Estimated by a model fitted to DFT

Compound; Symmetry; Case; Method; Remark; Result
alpha-Al2O3; -; F–Fe complex (F_O–Fe_Al); estimated HSE06 hybrid DFT; -; binding energy of the complex (n-type limit, E_F = E_c, energy released on pairing) 1.35 eV
monoclinic HfO2; -; B–Mg complex (B_Hf–Mg_Hf); estimated HSE06 hybrid DFT; -; binding energy of the complex ((B_Hf-Mg_Hf)^0 from B_Hf^0 + Mg_Hf^0, energy released on pairing) 1.37 eV
rutile TiO2; P4_2/mnm; Al–As complex (Al_Ti–As_Ti); ML-estimated HSE06 hybrid DFT; shallow levels aren't counted; (0/2+) CTL above the VBM 0.35 eV
4H-SiC; P63mc; Si on C's site next to interstitial Mn; surrogate HSE06 hybrid DFT; -; binding energy of the complex (neutral defects, energy released on pairing) 0.38 eV
zinc-blende GaAs; F-43m; Sc–vacancy complex (Sc_Ga–V_As); estimated HSE06 hybrid DFT; -; binding energy of the complex (neutral defects, energy released on pairing) 0.71 eV
bixbyite In2O3; Ia-3; Na–Na complex (Na_In–Na_In); estimated HSE06 hybrid DFT; shallow levels aren't counted; (-/0) CTL above the VBM 1.18 eV
zinc-blende ZnS; F-43m; Cu on Zn's site next to Mg on Zn's site; ML-predicted HSE06 hybrid DFT; shallow levels aren't counted; (0/+) CTL above the VBM 0.09 eV
α-quartz SiO2; P3_221; Ag–Ga complex (Ag_Si–Ga_Si); surrogate HSE06 hybrid DFT; shallow levels aren't counted; (3-/2-) CTL above the VBM 4.31 eV